| Crystal | Symmetry | Theory | Bulk modulus K [GPa] |
|---|---|---|---|
| Ca2AlGa2Ge | P2_12_12_1 | ML-r2SCAN meta-GGA | 55 |
| MgSi8C8 | P-6m2 | ML-r2SCAN meta-GGA | 208 |